# Predictions of a model fitted to DFT for possibly hypothetical materials

ML-r²SCAN run on (100)-oriented Si₃Ta surface [Pbam] finished: surface energy = 1.71 J/m²
ML-r²SCAN+rVV10 run on (11-20)-oriented PrFe₂Si₂ surface [R3m] finished: surface energy = 1.76 J/m²
ML-r²SCAN+rVV10 run on (130)-oriented LiBaScS₃ surface [Cmcm] finished: surface energy = 0.61 J/m²
ML-r²SCAN+rVV10 run on (10-11)-oriented KAu₃SnSi₂Te₆ surface [R3] finished: surface energy = 0.29 J/m²